Compound & Space group & System & Functional & Result \\
\hline
OsCo$_{4}$Ce$_{2}$B$_{4}$ & Fmmm & (133) slab & ML-RPBE & RPBE adsorption energy of H -0.86 eV \\
Li$_2$ZrAlB$_8$ & P6/mmm, hexagonal & (10-10)-oriented surface & an ML model of the study of adsorption in HSE06 (starting from r²SCAN's structures) & adsorption energy E$_{ads}$ of H at the HSE06 level -1.10 eV \\
PtYSi & Pnma & (101) slab & an ML model of the study of adsorption in HSE06 (starting from r²SCAN's structures) & adsorption energy E$_{ads}$ of O at the HSE06 level -1.47 eV \\
Al2HfTiS4 & I4/mmm & (110) surface & ML-RPBE & RPBE adsorption energy of H -0.06 eV \\
Ga$_{3}$Co$_{2}$Dy & Cmcm & (100) slab & ML-RPBE & NH$_{2}$ adsorption energy (RPBE) -0.74 eV \\
ZrDyGe & P4/nmm & (001) slab & ML-RPBE & RPBE adsorption energy of N -0.61 eV \\
HfTa2 & P-3m1 & (10-10) surface & ML-RPBE & RPBE adsorption energy of H -0.87 eV \\
FeV$_{2}$ & P4$_{2}$/mnm & (001) slab & ML-RPBE & RPBE adsorption energy of H -0.81 eV \\
MoRh7 & Fm-3m & (111) surface & ML-RPBE & CO adsorption energy (RPBE) -1.74 eV \\
CrTa & Pmma & (001) slab & ML-RPBE & RPBE adsorption energy of H -0.85 eV \\
SnPt$_{2}$BaSb & P2$_{1}$/m & (010) slab & ML-RPBE & RPBE adsorption energy of H -0.21 eV \\
Ta$_{2}$O$_{5}$ & C2/m & (20-1) slab & ML-RPBE & RPBE adsorption energy of O 2.71 eV \\
PdTc$_{2}$Zr$_{3}$ & P4/mmm & (001) slab & ML-BEEF-vdW, on RPBE's structures & BEEF-vdW hydrogen adsorption energy E$_{ads}$ -0.59 eV \\
Rh$_{8}$YP$_{2}$ & C2/m & (20-1) slab & ML-r2SCAN meta-GGA & adsorption energy of HCOO calculated with the r²SCAN functional -2.48 eV \\
Ag$_{2}$Ni$_{3}$Tb & P6/mmm & (11-21) slab & an ML model of the study of adsorption in HSE06+D4 (starting from r²SCAN's structures) & O adsorption energy (HSE06+D4) -1.13 eV \\
Ni2CuB & I4/mmm & (301) surface & ML-RPBE & COOH adsorption energy (RPBE) -0.75 eV \\